Surrogate-model predictions

According to ML-estimated HSE06, substitutional Al on the Ga site adjacent to an interstitial O atom in gallium mononitride (GaN) has a binding energy (positive if they attract) (Fermi level at the conduction band's bottom) of 0.28 eV. At the estimated HSE06 level, Cr_i migration in rutile tin(IV) oxide (space group P4_2/mnm, No. 136) (+2 charge state) shows a migration barrier of 0.78 eV. At the ML-HSE06 level, substitutional Ti on the Zr site adjacent to an interstitial Cu atom in monoclinic zirconium oxide shows a binding energy (positive if they attract) (between neutral defects) of 1.75 eV. According to ML-predicted HSE06, substitutional Be on the Hf site adjacent to substitutional Mg on the Hf site in ordered Hf0.5Zr0.5O2 (space group Pc, No. 7) (modeled as an ordered alloy) has a binding energy (positive if they attract) (Be_Hf(0) + Mg_Hf(-2) → Be_Hf–Mg_Hf(-2)) of 1.11 eV. According to ML-estimated HSE06, Hf on B's site next to interstitial Na in BN (space group F-43m) (remark: shallow levels aren't counted) has a transition level above valence band (+2/+1) of 3.83 eV. At the surrogate HSE06 level, substitutional Cu on the Al site adjacent to substitutional F on the O site in alpha-aluminium oxide (space group R-3c, No. 167) shows a binding energy (positive if they attract) (Cu_Al(-2) + F_O(-1) → Cu_Al–F_O(-3)) of 0.83 eV. At the surrogate HSE06 level, substitutional Pd adjacent to an interstitial F atom in elemental silicon (Si) shows a binding energy (positive if they attract) (between neutral defects) of 1.34 eV. According to estimated r2SCAN, C_i migration in rutile germanium oxide (space group P4_2/mnm, No. 136) (-2 charge state) has a migration barrier of 1.8 eV. At the ML-estimated HSE06 level, substitutional Al adjacent to an interstitial Co atom in germanium (Ge) shows a binding energy (positive if they attract) (Al_Ge(-1) + Co_i(+1) → Al_Ge–Co_i(0)) of 0.5 eV. According to surrogate HSE06, substitutional B on the Ga site adjacent to interstitial Ga in β-gallia has a binding energy (positive if they attract) (between neutral defects) of 1.97 eV. At the ML-estimated HSE06 level, substitutional F on the As site adjacent to substitutional Zr on the Ga site in CuAu-type In0.5Ga0.5As (modeled as an ordered alloy) shows a binding energy (positive if they attract) (F_As(0) + Zr_Ga(+1) + 2 e⁻ → F_As–Zr_Ga(-1)) of 0.81 eV. At the surrogate HSE06 level, substitutional Al on the C site adjacent to substitutional Mg on the Si site in 4H-carborundum shows a binding energy (positive if they attract) (Al_C(+1) + Mg_Si(0) → Al_C–Mg_Si(+1)) of 2.41 eV. According to surrogate HSE06, an interstitial Fe atom adjacent to interstitial Zn in zinc monoxide (ZnO) has a binding energy (positive if they attract) (Fe_i(+1) + Zn_i(+2) → Fe_i–Zn_i(+3)) of -0.73 eV. At the estimated HSE06 level, interstitial C next to interstitial Cu in α-quartz SiO2 (space group P3221) shows a binding energy (positive if they attract) (C_i(-2) + Cu_i(+1) → C_i–Cu_i(-1)) of 4.06 eV. At the estimated HSE06 level, substitutional Fe on the Y site adjacent to substitutional Si on the Y site in cubic yttrium(III) oxide (space group Ia-3, No. 206) (remark: shallow levels aren't counted) shows a transition level above valence band (0/-2) of 4.79 eV. At the ML-estimated HSE06 level, substitutional Mn on the Al site adjacent to substitutional Zr on the Al site in aluminium nitride (AlN) shows a binding energy (positive if they attract) (Mn_Al(+2) + Zr_Al(+1) → Mn_Al–Zr_Al(+3)) of -1.02 eV. According to ML-estimated HSE06, substitutional Cd on the Hf site adjacent to substitutional Ta on the Hf site in monoclinic hafnium dioxide has a binding energy (positive if they attract) (Cd_Hf(0) + Ta_Hf(+1) → Cd_Hf–Ta_Hf(+1)) of 0.19 eV. At the ML-estimated r2SCAN level, W_i migration in gallium(III) antimonide (GaSb) (+2 charge state) shows a migration barrier of 1.1 eV. At the ML-HSE06 level, an interstitial C atom adjacent to an interstitial vanadium atom in rutile (titanium(IV) oxide) shows a binding energy (positive if they attract) (C_i(-1) + vanadium_i(0) → C_i–vanadium_i(-1)) of 0.98 eV. According to surrogate HSE06, Mo on Ga's site next to interstitial O in zinc-blende GaAs (space group F-43m) has a binding energy (positive if they attract) (Fermi level at the conduction band's bottom) of 0.24 eV. According to estimated r2SCAN, Sr_i migration in cuprite dicopper oxide (space group Pn-3m, No. 224) (+2 charge state) has a migration barrier of 0.48 eV. According to ML-HSE06, Al on Si's site next to Sb on Si's site in beta-Si3N4 (space group P63/m) has a binding energy (positive if they attract) (between neutral defects) of 4.17 eV. According to ML-r2SCAN, Ru_i migration in bixbyite indium sesquioxide (space group Ia-3, No. 206) (+1 charge state) has a migration barrier of 1.18 eV.